Formula; Symmetry; System; Method; Remark; Result
a-MgO–SiO2–Ta2O5–Al2O3 (59.3 mol% MgO, 24.4 mol% SiO2, 9.3 mol% Ta2O5, 7 mol% Al2O3); -; -; ML-r²SCAN; a learned potential made the glass; estimated Eg (with band tails) 4.1 eV
tetragonal Lu2V2Si3O12; I41/acd, #142; T = 300 K; ML-r2SCAN+U; -; kL (no isotope scattering) 4 W/m-K
La2MgNiO6; R-3; -; ML-HSE; -; electronic dielectric constant 5.5
Ni3Ir4Os2Pd3; R-3m; -; ML-r²SCAN; -; K0 281 GPa
triclinic AuPS4; P-1, #2; N replacing S; ML-r2SCAN+rVV10 with HSE06 band edges; further charges may be stable; E(0/−1) - E_VBM 1.1 eV
phosphorene monolayer/Ru(0001) interface; -; -; ML-r2SCAN+rVV10 with HSE06 band edges; this method failed a lab check; Ec − EF at the interface 0.5 eV
orthorhombic Nb3Be3Al2; Cmcm, #63; -; ML-r²SCAN; -; estimated energy band gap 0.0 eV
Bi2Se3 monolayer/1T-TaSe2 interface; -; -; ML-r2SCAN+rVV10; -; energy per unit area to separate the interface into unrelaxed slabs 0.3 J/m²
KSbO3–LaAl0.5Sc0.5O3 heterointerface (substrate: K0.5Ag0.5TaO3(001)); -; -; an ML model of a dielectric-dependent hybrid + spin-orbit coupling; this method failed a lab check; valence band step from LaAl0.5Sc0.5O3 to KSbO3 -0.4 eV
Ag3InF6; R-3c; -; ML-r2SCAN0; -; electronic dielectric constant 2.5
HfS2 monolayer/Al(111) interface; -; -; ML-r2SCAN+rVV10 with HSE06 band edges; this method failed a lab check; Ec − EF at the interface 0.3 eV
a-Si16Sb6Te33Se45 (at.%); -; -; an ML model of a learned potential; -; specific mass 4.4 g/cm3
In0.375Al0.3125Ga0.3125P/GaAs0.125P0.875 on GaAs(110); -; -; ML-HSE06 + spin-orbit coupling; this method failed a lab check; conduction band step from In0.375Al0.3125Ga0.3125P to GaAs0.125P0.875 -0.1 eV
tetragonal ErPt2Ge2; P4/nmm, #129; neutral Ge monovacancy, Ge-rich regime; ML-r²SCAN; -; energy of formation 0.8 eV
monoclinic ScPd5; Cm, #8; -; ML-r²SCAN; -; estimated energy band gap 0.0 eV
rhombohedral La3Rh8Pd; R-3m, #166; -; ML-r²SCAN; -; plasma energy ħω_p 3.5 eV
Bi in hcp Co at 400 K; -; -; ML-r²SCAN; -; grain boundary segregation free energy -1.0 eV
monoclinic ordered ZnSe0.5S0.5; Cm, #8; -; ML-r²SCAN; without LO-TO splitting; highest-frequency Γ mode without LO–TO splitting 305 cm⁻¹
LaPd5 on GaAs(110); -; -; ML-r²SCAN; -; interface energy per unit area -0.1 J/m²
AlIr3F6; Cmmm; -; ML-r2SCAN, quasi-harmonic to first order; -; αV/3 at 300 K (r2SCAN) 10 ×10⁻⁶ K⁻¹
YRh2/AlGaN2(10-10) stack; -; -; ML-r2SCAN with HSE06 band edges; this method failed a lab check; Ec − EF at the interface 2.3 eV
LaGa0.5Sc0.5O3/PbHf0.5Ge0.5O3 on LaGa0.5Sc0.5O3(001); -; -; an ML model of a dielectric-dependent hybrid + spin-orbit coupling; this method failed a lab check; conduction band step from LaGa0.5Sc0.5O3 to PbHf0.5Ge0.5O3 -2.5 eV
SiGe (Ge fraction 0.125)–SiGe (Ge fraction 0.53125) heterointerface (substrate: GaAs(110)); -; -; ML-HSE06 + spin-orbit coupling; this method failed a lab check; valence band step from Si0.46875Ge0.53125 to Si0.875Ge0.125 -0.2 eV
Na0.5Ag0.5TaO3–La0.5Bi0.5GaO3 heterointerface (substrate: KTaO3(001)); -; -; an ML model of a dielectric-dependent hybrid + spin-orbit coupling; this method failed a lab check; valence band step from La0.5Bi0.5GaO3 to Na0.5Ag0.5TaO3 -0.3 eV
cubic scandia (Sc2O3); Ia-3, #206; (100) surface plane; ML-r²SCAN; -; surface formation energy 1.6 J/m²
rhombohedral Li4CaO3; R-3m, #166; -; ML-r²SCAN; -; formation energy -2.2 eV/atom
largely disordered Mg3Mo/amorphous SiO2; -; -; ML-r²SCAN; a learned potential made the glass; work per unit area to separate the interface without relaxation 2.0 J/m²
Sr0.5Pb0.5ZrO3–SrZrO3 heterointerface (substrate: KNbO3(001)); -; -; an ML model of a dielectric-dependent hybrid + spin-orbit coupling; this method failed a lab check; conduction band step from Sr0.5Pb0.5ZrO3 to SrZrO3 0.4 eV
hexagonal Mn12P7; P-6, #174; -; ML-r²SCAN; -; K0 106 GPa
orthorhombic Ba3SiF2; Fddd, #70; (111) surface plane, from the bulk band edges; ML-HSE; -; VBM depth below vacuum 2.2 eV
bilayer VNi2Te3; -; -; ML-r2SCAN+rVV10; this method failed a lab check; separation energy per unit area 0.36 J/m²
orthorhombic CaB2O4(001) on top of NaCl-type KI(110); -; -; ML-r2SCAN+rVV10 with HSE06 band edges; -; valence band step from KI to CaB2O4 -1.4 eV